ML-r2SCAN meta-GGA predicts that an YCu$_5$/silicon (110) Schottky contact, with Zn segregation has a specific interfacial energy of 0.46 J/m².
ML-r2SCAN meta-GGA predicts that a hafnium/O-terminated diamond (111) Schottky contact has a specific interfacial energy of -6.88 J/m².
ML-r2SCAN meta-GGA gives Ti3Pt5 on SiGe(001) a specific interfacial energy of 0.54 J/m².
ML-r2SCAN meta-GGA predicts that TiNi on GaP(110) has a specific interfacial energy of -0.14 J/m².
ML-r2SCAN meta-GGA gives Ni on Si(001) a specific interfacial energy of -1.27 J/m².
ML-r2SCAN meta-GGA predicts that a TiZn$_2$/zinc sulfide (110) Schottky contact has a specific interfacial energy of 0.56 J/m².
ML-r2SCAN meta-GGA gives NbAu2 on 4H-SiC(000-1) a specific interfacial energy of 1.78 J/m².
ML-r2SCAN meta-GGA predicts that a dicobalt silicide/boron arsenide (110) Schottky contact has a specific interfacial energy of 1.80 J/m².
ML-r2SCAN meta-GGA gives FeCo2Ga on BAs(001) a specific interfacial energy of 2.02 J/m².
ML-r2SCAN meta-GGA predicts that a tin/zinc oxide (10-10) Schottky contact has a specific interfacial energy of 0.75 J/m².
ML-r2SCAN meta-GGA gives a lanthanum dihydride/AlGaN$_2$ (000-1) Schottky contact a specific interfacial energy of 0.50 J/m².
ML-r2SCAN meta-GGA gives Lu5Si3 on Si(111) a specific interfacial energy of 0.76 J/m².
ML-r2SCAN meta-GGA predicts that a Ti$_2$Pd$_3$/β-Ga$_2$O$_3$ (001) Schottky contact has a specific interfacial energy of -1.30 J/m².
ML-r2SCAN meta-GGA gives a copper monotelluride/gallium arsenide (110) Schottky contact a specific interfacial energy of 0.56 J/m².
ML-r2SCAN meta-GGA predicts that a NiBi$_2$/cadmium selenide (000-1) Schottky contact has a specific interfacial energy of 0.26 J/m².
ML-r2SCAN meta-GGA gives a VNi$_2$/silicon (100) Schottky contact, with Sb segregation a specific interfacial energy of 0.21 J/m².
ML-r2SCAN meta-GGA gives a Zr$_2$Pd/silicon (110) Schottky contact, with Al segregation a specific interfacial energy of -0.25 J/m².
ML-r2SCAN meta-GGA gives a TiRh$_3$/germanium (100) Schottky contact a specific interfacial energy of 0.19 J/m².
ML-r2SCAN meta-GGA gives Lu5Si3 on Si(111), with segregated P a specific interfacial energy of 0.24 J/m².
ML-r2SCAN meta-GGA gives a niobium disilicide/AlGaAs$_2$ (110) Schottky contact a specific interfacial energy of 1.50 J/m².
ML-r2SCAN meta-GGA predicts that HfZn2 on GaAs(110) has a specific interfacial energy of 0.49 J/m².
ML-r2SCAN meta-GGA predicts that MgCu2 on InGaAs2(110) has a specific interfacial energy of 0.48 J/m².
ML-r2SCAN meta-GGA gives YIr2 on GaP(110) a specific interfacial energy of 0.38 J/m².
ML-r2SCAN meta-GGA gives a bismuth/indium arsenide (110) Schottky contact a specific interfacial energy of 0.50 J/m².
ML-r2SCAN meta-GGA gives a ZrVSi/gallium nitride (000-1) Schottky contact a specific interfacial energy of 0.46 J/m².
ML-r2SCAN meta-GGA predicts that a Hf$_5$Ge$_3$/boron arsenide (001) Schottky contact has a specific interfacial energy of 0.76 J/m².
ML-r2SCAN meta-GGA predicts that a tin/cadmium selenide (0001) Schottky contact has a specific interfacial energy of 0.22 J/m².
ML-r2SCAN meta-GGA predicts that a rhenium monosilicide/aluminum phosphide (110) Schottky contact has a specific interfacial energy of 1.64 J/m².
ML-r2SCAN meta-GGA gives a lithium/AlGaN$_2$ (0001) Schottky contact a specific interfacial energy of 0.11 J/m².
ML-r2SCAN meta-GGA gives a MgPd/silicon (110) Schottky contact a specific interfacial energy of 0.53 J/m².
ML-r2SCAN meta-GGA predicts that a zirconium digermanide/zinc telluride (001) Schottky contact has a specific interfacial energy of 0.28 J/m².
ML-r2SCAN meta-GGA predicts that a La$_3$In/gallium arsenide (100) Schottky contact has a specific interfacial energy of -2.50 J/m².